Estimates for ideal, clean interfaces

Fm-3m Ir(110) on Fd-3m NdPt2(100) by ML-estimated r²SCAN+rVV10 => W_sep 4.57 J m-2
monoclinic TaAs2 (20-1) deposited on cubic Ag2O (100) by ML-estimated r²SCAN+rVV10 (remark: this method failed a lab check: work of separation) => W_sep 2.18 J m-2
face-centered cubic Ag (111) deposited on hexagonal Zr (10-11) by ML-estimated r²SCAN+rVV10 => W_sep 2.73 J m-2
hcp Os (0001) deposited on orthorhombic ScAlN2 (110) [wurtzite (10-10)] by ML-estimated r²SCAN+rVV10 (remark: this method failed a lab check: work of separation) => W_sep 2.57 J m-2
Im-3m W(111) on R-3 ZnTiO3(0001) by ML-estimated r²SCAN+rVV10 (remark: this method failed a lab check: work of separation) => W_sep 2.28 J m-2
hexagonal MgB2 (10-11) deposited on Td-WTe2 (001) by ML-estimated r²SCAN+rVV10 => W_sep 0.54 J m-2
cubic MgTe2 (110) deposited on zinc-blende BeTe (110) by ML-estimated r²SCAN+rVV10 => W_sep 0.45 J m-2
tetragonal Hf5Te4 (110) deposited on α-BiTaO4 (010) by ML-estimated r²SCAN+rVV10 (remark: this method failed a lab check: work of separation) => W_sep 0.66 J m-2
rhombohedral B6As (10-11) deposited on cubic HfO2 (110) by ML-estimated r²SCAN+rVV10 => W_sep 0.95 J m-2
tetragonal Ti2N (110) deposited on cubic Tl2PtCl6 (111) by ML-estimated r²SCAN+rVV10 (remark: this method failed a lab check: work of separation) => W_sep 2.74 J m-2
C15 LuIr2 (111) deposited on α-W (100) by ML-estimated r²SCAN+rVV10 => W_sep 5.52 J m-2
PbFCl-type BaHBr (001) deposited on cubic antiperovskite Ca3PN (110) by ML-estimated r²SCAN+rVV10 => W_sep 0.25 J m-2
orthorhombic Zr3AlN (001) deposited on orthorhombic PbCl2 (001) by ML-estimated r²SCAN+rVV10 (remark: this method failed a lab check: work of separation) => W_sep 1.61 J m-2
P6/mmm NbB2(11-20) on I4/mmm WSi2(001) by ML-estimated r²SCAN+rVV10 => W_sep 3.64 J m-2
α-Ti2Se (100) deposited on α-Al (110) by ML-estimated r²SCAN+rVV10 => W_sep 2.58 J m-2
SiO2 (101) [I-42d] deposited on cuprite Cu2O (110) by ML-estimated r²SCAN+rVV10 => W_sep 1.71 J m-2